These calculated values have been blurred a little, so none is exact.

The predicted migration barrier in all three dimensions for diffusion of the Re_{Ti}-V_{Ti} complex in rocksalt titanium carbide (Fm-3m, No. 225) (remark: The search reached its limit of time before it had tried every likely hop, so a lower path is likelier than usual; The C atoms round a vacancy of Ti can bond to each other in many ways, of which a search meets only some), using approximate DFT-r2SCAN, is 4.82 eV.
The approximate DFT-HSE06 prediction for the migration barrier E_m in the [0 1 0] direction of C_{i} migration in bixbyite yttrium oxide (Ia-3, No. 206, q=-2) is 2.0 eV.
[approximate DFT-r2SCAN] The migration barrier E_m in the [0 0 1] direction for Ti migration by the interstitial mechanism in Si2N2O (Cmc21, orthorhombic, charge +2, unpaired electrons: 2) is about 1.08 eV.
The entry for Co migration by the interstitial mechanism in ZrO2 (P21/c, monoclinic, charge +2, unpaired electrons: 1) (remark: If the spin changes on the way, to 3 unpaired electrons, the barrier in r2SCAN could be as low as 2.90 eV; If the spin changes on the way, to 3 unpaired electrons, the barrier in HSE06 could be as low as 2.59 eV) records the approximate DFT-HSE06 migration barrier E_m in the [1 0 1] direction as 2.9 eV.
With approximate DFT-HSE06, the migration barrier in all three dimensions for O migration by the vacancy mechanism in Si (Fd-3m, diamond-cubic, on Si's site, paired with a vacancy of Si, charge 0, unpaired electrons: 2) (remark: If the spin changes on the way, to 0 unpaired electrons, the barrier in r2SCAN could be as low as 1.97 eV; If the spin changes on the way, to 0 unpaired electrons, the barrier in HSE06 could be as low as 2.16 eV; In r2SCAN, in the smaller cell, this record's own spin lies at only 1.89 eV at the highest saddle of the path with 0 unpaired electrons) is about 2.2 eV.
System: K migration by the interstitial mechanism in GaP (F-43m, zinc-blende, charge +1); functional: approximate DFT-r2SCAN; migration barrier in all three dimensions: about 1.0 eV.
For reference, the approximate DFT-r2SCAN migration barrier E_m in the [1 0 0] direction for Ti_{i} migration in ordered ferroelectric HZO (Pc, No. 7, q=+2, unpaired electrons: 2) (remark: r2SCAN's barrier changed by +0.37 eV from the smaller supercell to the larger, so it may not be converged in the cell's size; If the spin changes on the way, to 0 unpaired electrons, the barrier in r2SCAN could be as low as 2.49 eV; If the spin changes on the way, to 0 unpaired electrons, the barrier in HSE06 could be as low as 2.69 eV) is 2.8 eV.
